Machine-learning estimates, not calculations

hexagonal La2O3, Y_La-Cl_i pair; ML-estimated HSE06; energy gain upon Y_La(+1) + Cl_i(+1) → Y_La–Cl_i(+2) 0.37 eV
InGaZnO4 (P2/m), Mg on In's site next to Ta on In's site, an ordered alloy; estimated HSE06; binding energy of the complex formed via Mg_In(-1) + Ta_In(+2) → Mg_In–Ta_In(+1) 0.77 eV
zinc-blende BAs, Ti_B–V_B complex in charge state -2; ML-estimated r2SCAN; migration barrier 3.63 eV
3C-SiC (F-43m), Ga_Si-Sc_Si pair; ML-estimated HSE06; binding energy when E_F lies at mid-gap -0.47 eV
α-quartz germanium(IV) oxide (P3_121), defect pair of nitrogen substituting for oxygen and vanadium in an interstitial position; ML-predicted HSE06 (remark: shallow levels aren't counted); transition level above valence band (+2/+1) 1.73 eV
monoclinic HfO2, Fe on the Hf sublattice next to interstitial O; ML-predicted HSE06 (remark: shallow levels aren't counted); transition level for +2/+1 relative to the VBM 0.59 eV
monoclinic ZrO2 (P21/c), first-neighbour pair formed by Ti occupying one Zr site and interstitial Be; surrogate HSE06; binding energy for E_F pinned at the host's own trapped hole's level 0.14 eV
elemental silicon, substitutional antimony adjacent to interstitial vanadium; ML-HSE06; binding energy E_b (Sb_Si⁺ + vanadium_i⁰ + e⁻ → (Sb_Si–vanadium_i)⁰, positive if bound) 0.34 eV
β-Ga2O3, P on O's site next to interstitial Li; ML-HSE06; binding energy (positive if they attract) (between neutral defects) 2.14 eV
alpha-quartz SiO2 (P3221), interstitial H beside Al on the Si site; surrogate HSE06 (remark: shallow levels aren't counted); ε(0/-2) above the valence band maximum 6.41 eV
β-Si3N4, As on N's site next to Zn on Si's site; ML-estimated HSE06; energy lowering upon pairing, As_N(+1) + Zn_Si(-1) → As_N–Zn_Si(0) 2.82 eV
corundum (Al2O3), nearest-neighbor pair of a C interstitial and Ca replacing an Al atom; ML-estimated HSE06 (remark: shallow levels aren't counted); +3/+1 charge-state transition energy above the VBM 2.75 eV
wurtzite AlN (P63mc), O on N's site next to P on N's site; surrogate HSE06; energy lowering upon pairing, O_N(+1) + P_N(+1) → O_N–P_N(+2) -0.37 eV
HfZrO4 (Pc), K on Hf's site next to Zn on Hf's site, an ordered alloy; estimated HSE06; binding energy (positive if they attract) (K_Hf(-1) + Zn_Hf(-1) → K_Hf–Zn_Hf(-2)) 1.33 eV
InP (F-43m), C on In moving with a neighbouring V_In in the -2 charge state, zinc-blende; ML-estimated HSE06; long-range migration barrier 3.06 eV
hexagonal GaN, W substituting for Ga and the As_N substitutional defect on neighbouring sites; surrogate HSE06; binding energy, neutral complex from neutral partners 0.62 eV
rock-salt MgO, interstitial Cl atoms, q = +1; ML-estimated r2SCAN; migration energy 1.16 eV
Si2N2O (Cmc21), Ca on Si's site next to a vacancy of Si; ML-HSE06 (remark: shallow levels aren't counted); thermodynamic charge transition level (+1/0) from the valence band 0.94 eV
ZB GaAs, Al on Ga's site next to As on Ga's site; ML-predicted HSE06; binding energy associated with Al_Ga(0) + As_Ga(+2) → Al_Ga–As_Ga(+2) -0.01 eV
CaF2 (Fm-3m), complex of O on the F site and interstitial Cl; surrogate HSE06; binding energy (positive if they attract) (Fermi level at the conduction band's bottom) 0.01 eV
Cu2O (Pn-3m), Ta_int carrying total charge +5, cuprite; ML-estimated r2SCAN; kinetic barrier to long-range diffusion 1.29 eV
SnO2, Y_Sn-V_Sn pair in the -5 charge state, rutile; ML-r2SCAN; diffusion barrier 2.61 eV
cubic BN, Cl substituting for N next to Ta replacing a B atom; estimated HSE06 (remark: shallow levels aren't counted); thermodynamic 0/-1 level above the valence band 5.38 eV
hafnon, HfSiO4, Al in place of one Hf atom next to a V_O vacancy; estimated HSE06 (remark: shallow levels aren't counted); energy of the +1/-1 transition above the valence band top 4.19 eV
bixbyite In2O3 (Ia-3), 1NN complex of the N-on-O substitution with an interstitial K atom; ML-estimated HSE06; binding energy when E_F lies at the conduction band's bottom 0.5 eV